Predictions of a model fitted to DFT for known or invented materials (not calculations).

1. Sc4ZrN2 (I4/mmm), neutral N vacancy: ML-r2SCAN change in total cell magnetization due to one vacancy 0.007 μ_B
2. AgHgO (No. 12), neutral oxygen vacancy: ML-r²SCAN+rVV10 change in total cell magnetization due to one vacancy -0.002 μ_B